Surrogate-model predictions for known or invented materials (not simulated directly)

We ran ML-r²SCAN on BaSr3In (P21/c) and found that its elastic shear modulus is 8.2 GPa.

We ran ML-r²SCAN on monoclinic La8NiAl2 (C2/m) and found that its elastic shear modulus is 15.2 GPa.

We ran ML-r2SCAN+U on triclinic Sr8CaPu3Ag4O24 (P1) and found that its elastic shear modulus is 36.2 GPa.

We ran ML-r²SCAN on tetragonal SrMg2SnGe (I4mm) and found that its elastic shear modulus is 28.3 GPa.

We ran ML-PBEsol on HfW7 (Im-3m) and found that its elastic shear modulus is 133 GPa.

We ran ML-r2SCAN+D4 on monoclinic NaHg2F3 (C2/m) and found that its elastic shear modulus is 13.1 GPa.

We ran ML-r²SCAN on orthorhombic CePS3 (Pna21) and found that its elastic shear modulus is 21.3 GPa.

When hexagonal La3Y2Sn3 (P63/mcm) is calculated with ML-r²SCAN, the elastic shear modulus is 33.3 GPa.

We ran ML-r²SCAN on tetragonal Ag2NiIn8 (P4/mmm) and found that its elastic shear modulus is 15.0 GPa.

We ran ML-r2SCAN+rVV10 on monoclinic TlTeI3 (P21/c) and found that its elastic shear modulus is 5.7 GPa.

We ran ML-r2SCAN+rVV10 on hexagonal TiCd3 (P63/mmc) and found that its elastic shear modulus is 30.0 GPa.

When orthorhombic Sn4As3Se (Aea2) is calculated with ML-r²SCAN, the elastic shear modulus is 29.4 GPa.